Surrogate-model predictions

- diamond (C), complex formed by Al at a substitutional site and Br at a substitutional site: ML-estimated HSE06 (remark: shallow levels aren't counted) transition level below conduction band (+1/0) 2.33 eV